Predictions of a model fitted to DFT for known or invented materials (not first-principles results).

compound	symmetry	theory	absorptive part of the interband relative permittivity at 5 eV
TaNbGa4Ni4IrPt	I-4m2	ML-r²SCAN	10.0
Sm$_{2}$Er$_{3}$Ag$_{5}$Pt$_{20}$	F$\bar{4}$3m	ML-r²SCAN	6.42
YTiSi	P4/nmm	ML-r²SCAN	7.64
Ag$_{6}$BeSb	P4/mmm	ML-r²SCAN	4.50
Sr$_{3}$Pd$_{8}$Ti	R3m	ML-r²SCAN	5.66
Ca7YGa3Mo14Rh7	Pnma	ML-r²SCAN	8.13
AuCa<sub>4</sub>N<sub>2</sub>	No. 63	ML-r²SCAN	4.07
Ni$_{20}$Re$_{3}$B$_{6}$	Fm$\bar{3}$m	ML-r²SCAN	7.75
Co$_{3}$AlGa$_{2}$	P4/mmm	ML-r²SCAN	9.7
Ta$_{2}$Zn$_{4}$Ga$_{3}$As$_{9}$Pt$_{21}$	R$\bar{3}$m	ML-r²SCAN	8.5
Nb$_{2}$Ni$_{5}$Mo$_{7}$Pd	P$\bar{4}$2m	ML-r²SCAN	12.2
Sc$_{3}$Zn$_{5}$Sn$_{3}$	Pm	ML-r²SCAN	9.0
Y$_{2}$Ge$_{5}$Co$_{9}$	I4/mmm	ML-r²SCAN	9.1
TaCu$_{2}$Pt$_{3}$	P4/mmm	ML-r²SCAN	7.92
ZrLaP2	I4/mmm	ML-r²SCAN	9.4
CaYBi2	C2/m	ML-r2SCAN+rVV10	8.5
Cr2PtBi	P4/mmm	ML-r²SCAN	9.4
Sc$_{4}$Ru$_{7}$P$_{6}$	P2/c	ML-r²SCAN	9.7
Zr$_{2}$CoNi$_{6}$	C2/m	ML-r²SCAN	8.6
Ba3Ir2In4	C2/m	ML-r²SCAN	4.84
NiRhPdGa	F$\bar{4}$3m	ML-r²SCAN	6.16
V$_{6}$CrGa	R3	ML-r²SCAN	9.3
Mg7Ag	Fm-3m	ML-r²SCAN	0.708
BaPd$_{6}$Ga$_{4}$	P$\bar{6}$m2	ML-r²SCAN	5.69